Machine-learning estimates, not calculations

When Pbcn Mo2C(101) on P63/m Nb3Se4(11-20) is calculated with estimated r²SCAN+rVV10, the work of separation W_sep is 2.2 J m-2.
When rhombohedral SbI₃(01-12) covered by mullite-type Bi₂Al₄O₉(001) is calculated with estimated r²SCAN+rVV10, the work of separation W_sep is 0.6 J m-2.
We ran estimated r²SCAN+rVV10 on C2/m CuAl(11-2) on P63/mmc C(0001) and found that its work of separation W_sep is 0.4 J m-2.
We ran estimated r²SCAN+rVV10 on cubic AgBr(111) covered by hexagonal Ta₃AlC₂(0001) (remark: this method failed a lab check: work of separation) and found that its work of separation W_sep is 1.8 J m-2.
We ran estimated r²SCAN+rVV10 on P42/nmc ZrO2(100) on Fm-3m PbSe(110) and found that its work of separation W_sep is 0.7 J m-2.
When Cmcm SnSe(010) on R-3m TlBiS2(0001) is calculated with estimated r²SCAN+rVV10, the work of separation W_sep is 0.3 J m-2.
When cubic K₂O(111) covered by tetragonal Ca₄As₂O(101) is calculated with estimated r²SCAN+rVV10, the work of separation W_sep is 1 J m-2.
When orthorhombic P₂O₅(100) covered by body-centered tetragonal In(001) is calculated with estimated r²SCAN+rVV10 (remark: this method failed a lab check: work of separation), the work of separation W_sep is 0.2 J m-2.
When tetragonal Ga₂Te₅(100) covered by tetragonal WSi₂(110) is calculated with estimated r²SCAN+rVV10 (remark: this method failed a lab check: work of separation), the work of separation W_sep is 1.5 J m-2.
We ran estimated r²SCAN+rVV10 on face-centered cubic Ag(111) covered by cubic Laves phase ScNi₂(100) and found that its work of separation W_sep is 2.7 J m-2.
We ran estimated r²SCAN+rVV10 on monoclinic TaSe₃(10-2) covered by face-centered cubic Ni(110) and found that its work of separation W_sep is 2.3 J m-2.
When rhombohedral SrZrN₂(10-14) covered by fcc Au(110) is calculated with estimated r²SCAN+rVV10 (remark: this method failed a lab check: work of separation), the work of separation W_sep is 1.5 J m-2.